Si0.15625Ge0.84375/Si0.5625Ge0.4375 on Ge(001) / ML-HSE06 + SOC (remark: this method failed a lab check) / electron barrier from the first layer into the second -0.4 eV
Zn0.125Cd0.1875Mg0.6875Te/Cd0.25Mg0.75Te on Hg0.4375Mg0.5625Te(110) / ML-HSE06 + SOC (remark: this method failed a lab check) / electron barrier from the first layer into the second 0.1 eV
Si$_{0.875}$Ge$_{0.125}$/In$_{0.3125}$Al$_{0.25}$Ga$_{0.4375}$As$_{0.25}$P$_{0.75}$ interface, coherently strained to (110)-oriented GaAs / ML-HSE06 + SOC (remark: this method failed a lab check) / electron barrier from the first layer into the second 0.6 eV
Al$_{0.5625}$Ga$_{0.4375}$As$_{0.5}$Sb$_{0.5}$/In$_{0.6875}$Al$_{0.3125}$As$_{0.0625}$P$_{0.9375}$ interface, coherently strained to (001)-oriented GaAs / ML-HSE06 + SOC (remark: this method failed a lab check) / electron barrier from the first layer into the second 0.0 eV
GaP$_{0.5}$Sb$_{0.5}$/AlAs$_{0.4375}$Sb$_{0.5625}$ interface, coherently strained to (001)-oriented Al$_{0.1875}$Ga$_{0.8125}$As / ML-HSE06 + SOC (remark: this method failed a lab check) / electron barrier from the first layer into the second -0.3 eV
In$_{0.125}$Ga$_{0.875}$As$_{0.6875}$Sb$_{0.3125}$/In$_{0.625}$Al$_{0.375}$As$_{0.8125}$P$_{0.1875}$ interface, coherently strained to (001)-oriented InP / ML-HSE06 + SOC (remark: this method failed a lab check) / electron barrier from the first layer into the second 0.2 eV
Ge$_{0.90625}$Sn$_{0.09375}$/In$_{0.5625}$Al$_{0.4375}$As$_{0.5625}$P$_{0.4375}$ interface, coherently strained to (001)-oriented GaAs / ML-HSE06 + SOC (remark: this method failed a lab check) / electron barrier from the first layer into the second 0.3 eV
In$_{0.1875}$Al$_{0.3125}$Ga$_{0.5}$As/In$_{0.8125}$Al$_{0.1875}$As interface, coherently strained to (001)-oriented GaAs / ML-HSE06 + SOC (remark: this method failed a lab check) / electron barrier from the first layer into the second -0.5 eV
Zn$_{0.0625}$Cd$_{0.9375}$Se$_{0.9375}$Te$_{0.0625}$/InAs interface, coherently strained to (001)-oriented InP / ML-HSE06 + SOC (remark: this method failed a lab check) / electron barrier from the first layer into the second -0.2 eV
CdTe/Hg$_{0.3125}$Cd$_{0.4375}$Mg$_{0.25}$Te interface, coherently strained to (001)-oriented MgS$_{0.3125}$Te$_{0.6875}$ / ML-HSE06 + SOC (remark: this method failed a lab check) / electron barrier from the first layer into the second -0.2 eV
In0.1875Ga0.8125As0.0625Sb0.9375/In0.3125Al0.625Ga0.0625Sb on GaSb(001) / ML-HSE06 + SOC (remark: this method failed a lab check) / electron barrier from the first layer into the second 0.6 eV
CdSe/GaAs$_{0.125}$Sb$_{0.875}$ interface, coherently strained to (001)-oriented GaSb / ML-HSE06 + SOC (remark: this method failed a lab check) / electron barrier from the first layer into the second 0.5 eV